Within ML-r2SCAN+rVV10 with HSE06 band edges, the Cr(110)/Sr-terminated SrHfO3(101) (orthorhombic perovskite type) interface is found to have an n-SBH of 1.9 eV.
Within ML-r2SCAN, Bi and Y on each other's sites in Y2BiO2 (space group I4/mmm) (charge: 0) is found to have an antisite pair formation energy (nearby sites) of 8.2 eV.
Within ML-r2SCAN, the (10-11) surface of MnGeSn (space group P63/mmc) is found to have a workfunction of 4.4 eV.
Within ML-r2SCAN with HSE06 band edges, a Li substitutional on Mg (Li_Mg) in wurtzite-derived Mg2PN3 (remark: further charges may be stable) is found to have a charge-state transition level (−/0) referenced to the VBM of 0.7 eV.
tetragonal zinc calcium titanium nitride (ZnCaTi2N4) (space group P4mm) was studied in ML-r2SCAN, where its bulk modulus B equals 149 GPa.
orthorhombic C5H4ZnN3S (space group Pnma) was studied in ML-r2SCAN+rVV10 (remark: without LO-TO splitting), where its ω_max(Γ) equals 3347 cm⁻¹.
Al2InSiGePd (space group P3m1) was studied in ML-r2SCAN, where its estimated electronic band gap equals 0.0 eV.
the interface of Si0.53125Ge0.40625Sn0.0625 with Si1−xGex (x = 0.34375), coherently strained to (001)-oriented Al0.625Ga0.375As was studied in ML-HSE06 + SOC (remark: this method failed a lab check), where its E_c(Si0.65625Ge0.34375) - E_c(Si0.53125Ge0.40625Sn0.0625) equals -0.2 eV.